# Learned estimates of DFT results for real and hypothetical materials (not calculations)

[ML-r2SCAN] B4NbTa (space group P6/mmm, no. 191), (10-13) surface plane: work function = 4.27 eV
[ML-HSE06] O23Rb6Si10 (space group Amm2, no. 38): electronic permittivity = 2.28
[ML-r2SCAN] NaEr(CO3)2 (space group C2/c): mean electron effective mass = 1.43 electron masses
[ML-r²SCAN with HSE06 band edges] B3GaP4 (space group P-43m, no. 215), Cr_Ga defect (remark: further charges may be stable): transition level above valence band (+1/0) = 0.41 eV
[ML-HSE06 + SOC] InAs1−xPx (x = 0.3125)/In0.125Al0.5Ga0.375Sb on a (001) CdS0.75Te0.25 substrate (remark: this method failed a lab check): electron barrier from the first layer into the second = 1.10 eV
[ML-BEEF-vdW] C3PtW4 (space group P-6m2, no. 187): estimated band gap = 0.00 eV
[ML-HSE06] Bi3N11Si6 (space group P4bm, no. 100): estimated band gap = 3.11 eV
[an ML model of a dielectric-dependent hybrid + SOC] β-Ga2O3/β-AlInxGa1−xO3 (x = 0.25) on a (001) β-Al0.25Ga1.75O3 substrate (remark: this method failed a lab check): hole barrier from the first layer into the second = 0.13 eV
[ML-r2SCAN] HfRh4Zn2 (space group Cmmm): estimated band gap = 0.00 eV
[ML-HSE06 + SOC] In0.125Al0.125Ga0.75As/AlAs1−xPx (x = 0.4375) on a (001) In0.1875Al0.8125P substrate (remark: this method failed a lab check): electron barrier from the first layer into the second = -0.22 eV
[ML-r2SCAN] Rh3NiGe2 (space group P6/mmm): plasma frequency = 4.25 eV
[ML-r²SCAN+rVV10] amorphous aluminum silicon strontium oxide (Si/(Al+Si+Sr) = 0.34, Sr/(Al+Si+Sr) = 0.3) (remark: a learned potential made the glass): density = 3.26 g/cm³
[an ML model of the study of adsorption in HSE06 (starting from r²SCAN's structures)] CaGa2S2Se2 (space group Cccm, no. 66), (011) surface plane: adsorption energy of O by HSE06 = 1.70 eV
[ML-r2SCAN] BiCa3O6 (space group R-3, no. 148): estimated band gap = 0.00 eV
[ML-r2SCAN] CuPd6Sn (space group P4/mmm, no. 123): formation energy = -0.25 eV per atom
[ML-r2SCAN] BeNi5Se8 (space group F-43m): plasma frequency = 2.66 eV
[ML-HSE06] KAlS2 (space group R-3m), (10-14) surface, from the bulk band edges: ionization potential = 5.31 eV
[ML-r2SCAN] Ga on CdTe(001): interface energy = 0.48 J/m²
[ML-r2SCAN] iridium (space group Fm-3m, no. 225), Ti at infinite dilution: heat of solution from its element = -2.86 eV
[ML-r²SCANh] Ta3N5 (space group Cmcm): formation energy = -1.30 eV per atom
[ML-r2SCAN] BaF6MgNi (space group P-31m, no. 162): estimated band gap = 3.91 eV
[ML-r²SCAN+U] FeO14Se2Te2Y2 (space group Pc, no. 7), at 300 K: isotopically pure lattice thermal conductivity = 1.15 W/(m K)
[ML-r2SCAN] Ag2InAlO4 (space group P-3m1), at 300 K: isotopically pure lattice thermal conductivity = 14.9 W/(m K)
[ML-r²SCAN+rVV10] rubidium tetrathiomolybdate (space group Pnma, no. 62), (100) surface plane, from the bulk band edges: ionization potential = 5.32 eV
[ML-r²SCAN+rVV10] As2MnS6Zr (space group I4/mmm, no. 139): formation energy = -0.75 eV per atom
[ML-r²SCAN with HSE06 band edges] zinc aluminate (space group Fd-3m, no. 227), C_O defect (remark: further charges may be stable): transition level above valence band (+1/0) = 2.60 eV
[ML-r2SCAN] InP(001)/TiIr3 interface: interface energy = 0.52 J/m²
[ML-r2SCAN] AsGe2Sc6Se3 (space group C2/m, no. 12): plasma frequency = 3.18 eV
[ML-r2SCAN] Ba2Mg17 (space group P63/mmc, no. 194), (10-10) surface plane: work function = 3.17 eV
[ML-r²SCAN+rVV10] AsHgP (space group R3m, no. 160), at 300 K: isotopically pure lattice thermal conductivity = 2.28 W/(m K)
[ML-r2SCAN] amorphous SiYON (25.3 at.% Si, 11.3 at.% Y, 55.2 at.% O and 8.2 at.% N) (remark: a learned potential made the glass): formation energy = -2.91 eV/atom
[ML-r²SCAN+rVV10 with HSE06 band edges] monolayer PtTe2 on VS2 (remark: this method failed a lab check): electron barrier = 0.91 eV